Estimated by a model fitted to DFT

| compound | functional | remark | work of separation per unit area [J/m^2] |
|---|---|---|---|
| HoS(100) grown on Y4C5(010) | ML-predicted r²SCAN+rVV10 | - | 1.51 |
| NbB2(0001) grown on HfTe5(010) | ML-predicted r²SCAN+rVV10 | - | 2.11 |
| BaMg2Bi2(0001) grown on CdUO4(010) | ML-predicted r²SCAN+rVV10 | - | 0.93 |
| YPt3(100) grown on Mo(100) | ML-predicted r²SCAN+rVV10 | - | 4.96 |
| ZrMo2(110) grown on NdGaO3(001) | ML-predicted r²SCAN+rVV10 | this method failed a lab check: work of separation | 2.84 |
| TaB2(10-11) grown on TiO2(100) [P42/mnm] | ML-predicted r²SCAN+rVV10 | this method failed a lab check: work of separation | 1.02 |
| P63/mmc Ti3Al(10-10) on Fm-3m HfO2(111) | ML-predicted r²SCAN+rVV10 | this method failed a lab check: work of separation | 2.1 |
| PrB6(111) grown on Li(110) | ML-predicted r²SCAN+rVV10 | - | 1.56 |
| LaTaO4(100) grown on TlInSe2(110) | ML-predicted r²SCAN+rVV10 | - | 0.83 |
| Y2Si2O7(110) grown on NbRuSb(110) | ML-predicted r²SCAN+rVV10 | - | 1.33 |
| Mo2N(100) grown on Au2O3(110) | ML-predicted r²SCAN+rVV10 | this method failed a lab check: work of separation | 4.7 |
| P63/mmc BN(0001) on P-3m1 SnSe2(0001) | ML-predicted r²SCAN+rVV10 | - | 0.29 |
| R-3m PtCoO2(01-12) on Im-3m Cs(110) | ML-predicted r²SCAN+rVV10 | - | 1.07 |
| LuS(100) grown on PdAs2(100) | ML-predicted r²SCAN+rVV10 | - | 2.08 |
| Au(110) grown on SrP(10-10) | ML-predicted r²SCAN+rVV10 | this method failed a lab check: work of separation | 2.1 |
| YGa2(11-20) grown on Ta2AlC(0001) | ML-predicted r²SCAN+rVV10 | - | 3.76 |
| Rb2Te(111) grown on MoSe2(0001) | ML-predicted r²SCAN+rVV10 | - | 0.25 |
| Pm-3m MgAu(100) on P42/mnm MgSb2O6(100) | ML-predicted r²SCAN+rVV10 | this method failed a lab check: work of separation | 2.91 |
| ScRh3(110) grown on Cu2ZnGeS4(110) | ML-predicted r²SCAN+rVV10 | this method failed a lab check: work of separation | 2.81 |
| CaSO4(100) grown on SrIn2P2(0001) | ML-predicted r²SCAN+rVV10 | - | 0.51 |
| hexagonal La(0001) grown on ScAuSn(100) | ML-predicted r²SCAN+rVV10 | this method failed a lab check: work of separation | 2.27 |
| SiB3(010) grown on InAs(110) | ML-predicted r²SCAN+rVV10 | - | 1.71 |
| KCl(100) grown on KI(100) | ML-predicted r²SCAN+rVV10 | - | 0.18 |
| ThTe(110) grown on LaPd3(100) | ML-predicted r²SCAN+rVV10 | - | 2.97 |